Predictions of a model fitted to DFT (not first-principles results)

Calculations on Pt3Si in Pm-3n with ML-r²SCAN, quasi-harmonic to first order yield a mean linear thermal expansion at 300 K by r2SCAN of 10.8 10⁻⁶/K.
Calculations on the interface between palladium(111) and B-terminated zirconium diboride (0001) with ML-r²SCAN+rVV10 (remark: this method failed a lab check) yield a work of separation of 4.74 J/m².
Calculations on a-TiO2-SiO2-Nb2O5 (20.7 mol% SiO2 and 8.7 mol% Nb2O5, balance TiO2) with ML-DFT-r2SCAN (remark: a learned potential made the glass) yield a static dielectric constant of 20.1.
Calculations on the crystalline Be3ScC4/a-HfO2 interface with ML-DFT-r2SCAN (remark: a learned potential made the glass; this method failed a lab check) yield an effective work function of 3.51 eV.
With ML-DFT-r2SCAN, we obtain for the (01-11) surface of ScTiSnN in P-3m1 a work function of 3.69 eV.
Calculations on an isolated Ga solute atom in Zr in P63/mmc with ML-DFT-r2SCAN yield a heat of solution from its element of -0.88 eV.
With ML-DFT-r2SCAN, we obtain for RbRhSe2 in P63/mmc an electron effective mass of 0.41 electron masses.
Calculations on a (001)-oriented surface of Nb2Bi2BaO9 in Cmc21 with ML-DFT-r2SCAN yield a surface energy of 0.84 J/m².
Calculations on a neutral missing molybdenum atom (VMo) in MoW6Ta in P4/mmm (molybdenum chemical potential at its upper limit) with ML-DFT-r2SCAN yield a formation energy of 3.81 eV.
Calculations on an amorphous SiO2/HfO2 gate stack with 3.6×10¹⁴ cations/cm² in its SnO_x dipole layer with ML-DFT-r2SCAN (remark: a learned potential made the glass; this method failed a lab check; the HfO2 is largely crystalline) yield a threshold shift of -0.016 V.
With ML-r²SCAN+U, we obtain for Co2Fe3Sn(BiO4)6 in P1 a formation energy of -1.24 eV per atom.
Calculations on the interface between nickel monoaluminide (110) and TiAl-terminated Ti3AlC(001) with ML-r²SCAN+rVV10 (remark: this method failed a lab check) yield a work of separation of 2.93 J/m².
With ML-r²SCAN+rVV10 with HSE06 band edges, we obtain for calcium fluoride (110) with a sodium fluoride (100) overlayer a valence offset (film less substrate) of 0.22 eV.
Calculations on MoSrO4 in P21/c with ML-DD-r²SCANH with spin-orbit coupling yield a predicted band gap of 7.44 eV.
With ML-DFT-HSE06, we obtain for C2H8NF in P21/m a predicted band gap of 8.31 eV.
With ML-DFT-r2SCAN, we obtain for Al2Zn3Sr in Pnma (remark: without LO-TO splitting) a highest zone-center phonon of 315 cm⁻¹.